Hf2PdEr3 (space group P63/mmc) was studied in ML-r2SCAN, where its reflectance (650 nm) equals 55 %.
Within ML-r2SCAN, rhombohedral Nb₂V₃Si (space group R-3m, no. 166) is found to have a reflectance (650 nm) of 60 %.
Within ML-r2SCAN, hexagonal BaMo₃Se₃ (space group P6₃/m, no. 176) is found to have a reflectance (650 nm) of 35 %.
Within ML-r2SCAN, cubic V₆SiP (space group Pm-3, no. 200) is found to have a reflectance (650 nm) of 61 %.
monoclinic Mg₈Al₂V (space group C2/m, no. 12) was studied in ML-r2SCAN, where its reflectance (650 nm) equals 74 %.
tetragonal CrZn₁₂ (space group I4/mmm, no. 139) was studied in ML-r2SCAN, where its reflectance (650 nm) equals 68 %.
orthorhombic La₃ScFe₁₈Si₂Sn₂ (space group Immm, no. 71) was studied in ML-r2SCAN, where its reflectance (650 nm) equals 56 %.
orthorhombic Y₉Sc₄Al₁₀Pt₂ (space group Pmm2, no. 25) was studied in ML-r2SCAN, where its reflectance (650 nm) equals 56 %.
Within ML-r2SCAN, orthorhombic Sr₈MgZn₇Sn₇C (space group Imm2, no. 44) is found to have a reflectance (650 nm) of 50 %.
orthorhombic Zr₂AgN (space group Cmcm, no. 63) was studied in ML-r2SCAN, where its reflectance (650 nm) equals 58 %.
tetragonal Mg₅Ni₂Ti (space group I4/mcm, no. 140) was studied in ML-r2SCAN, where its reflectance (650 nm) equals 62 %.
Within ML-r2SCAN, tetragonal ErNi₉In₂ (space group P4/mbm, no. 127) is found to have a reflectance (650 nm) of 66 %.
trigonal Zr₅Pb₂B₈ (space group P-3m1, no. 164) was studied in ML-r2SCAN, where its reflectance (650 nm) equals 53 %.
rhombohedral SrLaCoSi (space group R3m, no. 160) was studied in ML-r2SCAN+rVV10, where its reflectance (650 nm) equals 53 %.
orthorhombic SrZnAs₂ (space group Pnma, no. 62) was studied in ML-r2SCAN, where its reflectance (650 nm) equals 34 %.
PdYZn6 (space group R-3m) was studied in ML-r2SCAN, where its reflectance (650 nm) equals 68 %.
Within ML-r2SCAN, CaIrPt (space group Imma) is found to have a reflectance (650 nm) of 69 %.
orthorhombic ScAl₂Ni₂Pt (space group Fmmm, no. 69) was studied in ML-r2SCAN, where its reflectance (650 nm) equals 56 %.
Mg3OAu12 (space group P-43m) was studied in ML-r2SCAN, where its reflectance (650 nm) equals 74 %.
Ta6Mn2Ir9Au (space group P3m1) was studied in ML-r2SCAN, where its reflectance (650 nm) equals 52 %.
orthorhombic BaTaTi₂S₆ (space group Pmmn, no. 59) was studied in ML-r2SCAN, where its reflectance (650 nm) equals 29 %.
tetragonal Pd₂Ca (space group P4/nmm, no. 129) was studied in ML-r2SCAN, where its reflectance (650 nm) equals 57 %.
Within ML-r2SCAN, Zn2Ga2Co13Ni10 (space group P-1) is found to have a reflectance (650 nm) of 65 %.
Within ML-r2SCAN, monoclinic Zr₂W₈Mo (space group C2/m, no. 12) is found to have a reflectance (650 nm) of 59 %.